Machine-learning estimates, not calculations

tetragonal SrTiO3 in I4/mcm, Si_Ti substitution paired with tantalum at a strontium site | surrogate HSE06 | binding energy with pair and constituents neutral -0.06 eV
alpha-Al2O3 in R-3c, nearest-neighbour pair of the F_O substitutional defect and an interstitial N atom | ML-estimated HSE06 | binding energy (positive if they attract) (F_O(+1) + N_i(0) → F_O–N_i(+1)) 0.3 eV
quartz (SiO2) in P3221, P_Si-Re_Si complex | estimated HSE06 | binding energy of the pair in charge state +2 -0.67 eV
Hf0.5Zr0.5O2 in hafnia's polar orthorhombic form, with Hf and Zr in alternate (001) planes, As on Hf's site next to C on O's site | estimated HSE06 | defect-pair binding energy for As_Hf(-3) + C_O(-2) → As_Hf–C_O(-5) -0.13 eV
zincite (ZnO), Cu_Zn-P_Zn complex | estimated HSE06 | fixed-charge binding energy (q = +2) 1.28 eV
InGaZnO4 in P2/m, substitutional Fe on the Zn sublattice next to Zr substituting for Zn, an ordered alloy | ML-estimated HSE06 | binding energy (positive if they attract) (Fe_Zn(0) + Zr_Zn(+2) → Fe_Zn–Zr_Zn(+2)) 0.22 eV
wurtzite AlN, single C interstitial in the first coordination shell of a single Zr atom replacing Al | ML-HSE06 | binding energy of the complex formed via Zr_Al(+1) + C_i(-1) → Zr_Al–C_i(0) 1.73 eV
zinc-blende GaAs in F-43m, As_Ga-Be_Ga complex | surrogate HSE06 | pair binding energy at total charge -1 0.07 eV